## ordered AlSb0.5As0.5 [I-42d, no. 122], point defect Hf_Al, growth conditions giving the lowest defect formation energy
ML-r2SCAN+rVV10 with HSE06 band edges results
remark: further charges may be stable
formation energy with the Fermi level at midgap: 2.3 eV

## tetragonal MoO2(001) grown on NbIr3(111)
ML-r2SCAN+rVV10 results
remark: this method failed a lab check
work of interfacial separation: 3.2 J/m^2

## CrLa2SbO7 [Imma, no. 74]
ML-r2SCAN+U results
valence-band hole effective mass: 2.5 m_0

## Zr0.43Ti0.39Ba0.18O1.82 glass
ML-r2SCAN+rVV10 results
remark: a learned potential made the glass
density ρ: 4.9 g/cm3

## Tl(0001)/CaSnO3(001) stack
ML-r2SCAN+rVV10 results
remark: this method failed a lab check
work of separation (WoS): 0.8 J/m^2

## (010) Cs4Ga4TeO32S7 surface [Cm, no. 8]
ML-r2SCAN results
γ_surf: 0.4 J/m^2

## Ag2BaGeTeS3 [P1, no. 1]
ML-r2SCAN and r2SCAN+rVV10 results
εs: 13

## Cu39Zr61 glass
ML-r2SCAN results
remark: a learned potential made the glass
density ρ: 7.2 g/cm3

## Hf0.53Zr0.43Nb0.04O2.02 glass
ML-r2SCAN+rVV10 results
remark: a learned potential made the glass
formation energy: -3.7 eV per atom

## (530) CuDyBaSe3 surface [Cmcm, no. 63]
ML-r2SCAN+rVV10 results
γ_surf: 0.7 J/m^2

## Ag2SrSiAs [I4mm, no. 107]
ML-r2SCAN results
heat of formation: -0.5 eV per atom

## Nb0.46Hf0.29Ti0.25O2.23 glass
ML-r2SCAN+rVV10 results
remark: a learned potential made the glass
elastic modulus: 100 GPa

## FeRb3O3 [C2/m, no. 12]
ML-r2SCANh results
electronic dielectric constant: 3.0

## Si(111)/PdGa interface, with Au segregated at the interface
ML-r2SCAN with HSE06 band edges results
remark: this method failed a lab check
n-type barrier height: 0.7 eV

## Co2NbTaBaO8 [P212121, no. 19]
ML-r2SCAN+U results
remark: without LO-TO splitting
highest-frequency Γ mode without LO–TO splitting: 878 cm-1

## Fd-3m YPt2(111) on P-421m BaSe3(100)
ML-r2SCAN+rVV10 with HSE06 band edges results
remark: this method failed a lab check
n-type barrier height: 0.9 eV